{"compound": "orthorhombic Au₃Ga₂", "space_group": "No. 62", "method": "ML-r2SCAN meta-GGA", "plasmonic quality −ε1/ε2 at 633 nm": 0.66}